Estimated by a model fitted to DFT

compound	method	remark	ideal work of separation [J m⁻²]
Hf(0001)/lithium niobate-structured LiNbO$_{3}$(11$\bar{2}$0) interface	ML-predicted r2SCAN+rVV10	this method failed a lab check: a work of adhesion's change between two substrates	2.78
P6/mmm LaGa$_{2}$(0001)/I4$_{1}$/amd Sn(100) stack	ML-predicted r2SCAN+rVV10	-	2.1
Pnma Ca$_{3}$SiO(110)/P$\bar{3}$m1 MgBr$_{2}$(0001) stack	ML-predicted r2SCAN+rVV10	-	0.28
I4/mmm SrGa4(112) on Fm-3m Co2MnSn(100)	ML-predicted r2SCAN+rVV10	-	3.15
R$\bar{3}$m CuRhO$_{2}$(10$\bar{1}$4)/P2$_{1}$/c NdPO$_{4}$(001) stack	ML-predicted r2SCAN+rVV10	-	1.04
P$\bar{3}$1c Ti$_{3}$O(10$\bar{1}$0)/P$\bar{3}$m1 Ta$_{2}$C(0001) stack	ML-predicted r2SCAN+rVV10	-	4.22
fcc Co (110)/rhombohedral RbLaS₂ (10-14) interface	ML-predicted r2SCAN+rVV10	this method failed a lab check: work of separation	1.13
Pm$\bar{3}$m NbIr$_{3}$(100)/Im$\bar{3}$m Nb(100) stack	ML-predicted r2SCAN+rVV10	-	5.58
Sr(001)/TiSi$_{2}$(001) (C54 type) interface	ML-predicted r2SCAN+rVV10	this method has passed no lab check, and failed one on pairs that react	1.44
Fm$\bar{3}$m Al(111)/R$\bar{3}$m NaScO$_{2}$(10$\bar{1}$1) stack	ML-predicted r2SCAN+rVV10	this method failed a lab check: work of separation	0.98
Fm-3m Rb2Se(111) on Ibam SiSe2(100)	ML-predicted r2SCAN+rVV10	-	0.18
Pnnm CrB4(101) on Fm-3m Ac(100)	ML-predicted r2SCAN+rVV10	-	2.95
R$\bar{3}$m Bi$_{2}$Se$_{3}$(0001)/P6$_{3}$/mmc Mg$_{3}$BN$_{3}$(10$\bar{1}$2) stack	ML-predicted r2SCAN+rVV10	-	1.04
Pm$\bar{3}$n W(100)/Fm$\bar{3}$m Ir(111) stack	ML-predicted r2SCAN+rVV10	-	6.15
Pm-3m FeCo(110) on Fddd Ag2SeO4(011)	ML-predicted r2SCAN+rVV10	this method failed a lab check: work of separation	2.45
P$\bar{3}$m1 BaMg$_{2}$Sb$_{2}$(0001)/I4/mmm Na$_{2}$HgO$_{2}$(110) stack	ML-predicted r2SCAN+rVV10	-	0.92